| Formula | Symmetry | Method | Plasma frequency [eV] |
|---|---|---|---|
| BaMgSb2 | Pnma | ML-r2SCAN+rVV10 | 0.80 |
| Sc2Cr6InO12 | P4mm | ML-r2SCAN+U | 1.29 |